Estimated by a model fitted to DFT

CaF2 [Fm-3m], interstitial In atom [+1], fluorite-type by surrogate r2SCAN → kinetic barrier to long-range diffusion 1.11 eV
wurtzite GaN [P63mc], As in place of one N atom next to substitutional Ti on the Ga sublattice by ML-HSE06 → binding energy (positive if they attract) (between neutral defects) 0.29 eV
4H-SiC, nearest-neighbor pair of a Sn_Si substitution and S at a C site by estimated HSE06 (remark: shallow levels aren't counted) → ε(+1/0) above the valence band maximum 2.59 eV
BeO [P63mc], Te_O with a neighbouring V_O in charge state 0, wurtzite by ML-predicted HSE06 → migration barrier 5.54 eV
corundum (Al2O3), Ta substituting for Al paired with a Cu_i interstitial by estimated HSE06 → binding energy (positive if they attract) (Ta_Al(0) + Cu_i(-1) → Ta_Al–Cu_i(-1)) 2.12 eV
monoclinic ZrO2, Fe_i defect in the first coordination shell of Hf occupying one Zr site by surrogate HSE06 → Fermi-level-dependent binding energy at mid-gap -0.01 eV
Cu2O [Pn-3m], nearest-neighbour configuration of a single Ba atom replacing Cu and a single Mn interstitial by surrogate HSE06 → binding energy (positive if they attract) (Ba_Cu(+1) + Mn_i(+2) → Ba_Cu–Mn_i(+3)) -1.12 eV
monoclinic HfO2 [P21/c], Si occupying one Hf site paired with Mn substituting for Hf at nearest-neighbour distance by ML-estimated HSE06 (remark: shallow levels aren't counted) → +1/0 ionization level above the VBM 1.19 eV
SnO2 [P42/mnm], vanadium migration by the interstitial mechanism, rutile, charge +2 by ML-estimated r2SCAN meta-GGA → migration barrier 1.13 eV
cubic Sc2O3, first-neighbour pair formed by S on the O sublattice and Mg occupying one Sc site by ML-HSE06 (remark: shallow levels aren't counted) → +5/+3 level, VBM-referenced 0.41 eV
fluorite CeO2, selenium atom occupying an oxygen site beside an As_Ce substitution by ML-predicted HSE06 → defect-pair binding energy for As_Ce(+1) + Se_O(+4) → As_Ce–Se_O(+5) 1.04 eV
tungstenite (WS2) [P63/mmc], interstitial Li and the Cl-on-S substitution side by side by ML-estimated HSE06 → binding energy (positive if they attract) (between neutral defects) 0.07 eV
In0.5Ga0.5As, with In and Ga in alternate (001) planes (the real alloy is mostly random), O at an interstitial site and Be substituting for Ga side by side by ML-estimated HSE06 → E_B (neutral) 0.38 eV
wurtzite AlN, first-neighbour pair formed by substitutional O on the N site and Fe at a site normally held by Al by surrogate HSE06 → charge-conserving binding energy for Fe_Al(-1) + O_N(-1) → Fe_Al–O_N(-2) 0.65 eV
periclase (MgO), As substituting for Mg paired with a B_Mg substitution by ML-predicted HSE06 → binding energy (positive if they attract) (As_Mg(-1) + B_Mg(-1) → As_Mg–B_Mg(-2)) 2.36 eV
InGaZnO4 [P2/m], N on O's site next to Sr on Zn's site, an ordered alloy by estimated HSE06 → binding energy of the pair in charge state +4 -0.04 eV